Pnma Cs2S(001)/I4_1/a BaMoO4(101) / ML-r²SCAN+rVV10 / interface dipole -0.05 eV
Li5VSi2O8 (P2_1, no. 4) / ML-r²SCAN+U / modulus of elasticity in tension 129 GPa